| crystal | theory | ΔG_seg (bulk → GB) [eV] |
|---|---|---|
| Mn dissolved in Ta at 750 K | ML-DFT (r2SCAN) | -0.7 |
| V dissolved in W at 900 K | ML-DFT (r2SCAN) | -0.2 |